Properties predicted by machine learning for materials that may not exist (not calculations)

compound & symmetry & functional & intraband plasma frequency [eV] \\
\hline
Mg2Sn2AsSeS3 & P-62m & ML-r2SCAN+rVV10 & 2.79 \\